Crystal	Symmetry	Method	Result
Zn7MgO8	F-43m	ML-r²SCAN	shear modulus 43.2 GPa
C16H10Mn2F4N6O2	P-1	ML-r²SCAN+rVV10	hole mass 16.4 m_e